orthorhombic intermetallic MoGa2 (No. 70) / ML-r2SCAN / bulk modulus: 160 GPa